The numbers that follow are not calculations or measurements: all are machine-learned estimates of what the specified method would give. Some random noise has been added.

According to estimated r2SCAN+rVV10, the separation energy per unit area (after relaxation, impurity kept on the side that minimizes the energy) for the Ag(001)/SnO2(110) (rutile structure) boundary decorated with O at 4.7 atoms per nm² (remark: this method failed a lab check: a work of adhesion's change between two substrates) equals 1.69 J/m².
The estimated r2SCAN+rVV10 value of the work of separation (relaxed, with the impurity staying on whichever surface gives the lower energy) for the Cr(110)/TiN(110) (rock salt structure) interface with 2.6 atoms/nm² of B (remark: this method has passed no lab check, and failed one on pairs that react) is 3.6 J/m2.
The estimated r2SCAN+rVV10 result for the relaxed separation work (lower of the values for leaving the impurity on the film or on the substrate) of Al(111) deposited over H at an areal density of 3.3 nm^-2 on Zr-ended ZrB2(0001) (aluminium diboride structure) (remark: this method has passed no lab check, and failed one on pairs that react) is 2.9 J/m².
For the work of separation after relaxation for Cu3Au(111) on ZrO2(101) (tetragonal zirconia structure) with Cl at 3.7 atoms per nm² trapped beneath the film (remark: this method failed a lab check: a work of adhesion's change between two substrates), the estimated r2SCAN+rVV10 value is about 0.3 J/m².
Estimated r2SCAN+rVV10 relaxed interfacial work of separation for MoN(10-10) (δ-MoN structure) covered first with O impurities at 6.2e14 cm⁻² and then with Ru(0001) (remark: this method has passed no lab check, and failed one on pairs that react): 0.66 J/m².
Estimated r2SCAN predicts the work of separation for PtCoO2(01-12) (delafossite structure) coated with Os(0001), with a sheet density of 2.9e14 Mg atoms per cm² at the boundary (remark: not checked against measurements) to be 1.0 J/m2.
For reference, the estimated r2SCAN+rVV10 relaxed work of separation for BaO-ended cubic perovskite-type BaTiO3(001) coated with Ta(110), with 10.5 atoms/nm² of N at the boundary (remark: this method failed a lab check: a work of adhesion's change between two substrates) is 1.17 J/m².
For Au(111)/Pt-ended PtCoO2(0001) (delafossite structure) with Si at 12.5 atoms per nm² between film and substrate (remark: not checked against measurements), the relaxed interfacial work of separation at the estimated r2SCAN level of theory is 1.82 J/m².
[estimated r2SCAN] The relaxed work of separation for an overlayer of Ti(0001) on AlF3(01-12) (rhombohedral trifluoride structure) with 1.2e15 B atoms per square centimetre at the buried interface (remark: not checked against measurements) is 1.0 J/m2.
Method: estimated r2SCAN; property: relaxed separation work (lower of the values for leaving the impurity on the film or on the substrate); structure: the Au(111)/Pd-ended PdCoO2(0001) (delafossite structure) stack with O at a coverage of 0.57 ML between the layers (remark: not checked against measurements); value: 0.4 J/m².
Turning to C-ended tungsten carbide-type WC(0001) coated with Cr(110), with F at a coverage of 0.38 ML at the boundary (remark: not checked against measurements), the estimated r2SCAN interfacial work of separation amounts to 4.1 J/m2.
